Surrogate-model predictions

titanium monosilicide (210) with an iridium(001) overlayer by ML-predicted r2SCAN+rVV10 (remark: this method has passed no lab check, and failed one on pairs that react) → interfacial cleavage energy 5.17 J/m^2
rhombohedral SrZrN2(10-14)/orthorhombic Ba2ZnSb2(010) stack by ML-predicted r2SCAN+rVV10 → work of separation (WoS) 0.77 J/m^2